Surrogate-model predictions

At the ML-r²SCAN+rVV10 level, Fm-3m ThN(110) on R3m GeTe(11-20) (remark: this method failed a lab check: work of separation) shows an ideal work of separation (W_sep) of 1.52 J m⁻².
At the ML-r²SCAN+rVV10 level, the LaNi₂(111) [Fd3̄m]/indium(101) [I4/mmm] interface shows an ideal work of separation (W_sep) of 2.34 J m⁻².
At the ML-r²SCAN+rVV10 level, the rubidium hydride (100) [Fm3̄m]/tin dioxide (100) [P4₂/mnm] interface shows an ideal work of separation (W_sep) of 0.55 J m⁻².
At the ML-r²SCAN+rVV10 level, I4/mcm Ta2B(001) on Pnma SrHfO3(010) (remark: this method failed a lab check: work of separation) shows an ideal work of separation (W_sep) of 2.58 J m⁻².
At the ML-r²SCAN+rVV10 level, Pmmn Cu3Al(100) on P3221 SiO2(01-11) (remark: this method failed a lab check: work of separation) shows an ideal work of separation (W_sep) of 1.43 J m⁻².
According to ML-r²SCAN+rVV10, the ScRh₃(111) [Pm3̄m]/nickel disilicide (110) [Fm3̄m] interface has an ideal work of separation (W_sep) of 4.01 J m⁻².
According to ML-r²SCAN+rVV10, tantalum(110) on diniobium carbide (0001) (anti-CdI2 type) (remark: this method has passed no lab check, and failed one on pairs that react) has a separation work of 5.44 J m⁻².
At the ML-r²SCAN+rVV10 level, the Pd₂B(110) [Pnnm]/Nb₂AlC(0001) [P6₃/mmc] interface shows an ideal work of separation (W_sep) of 3.9 J m⁻².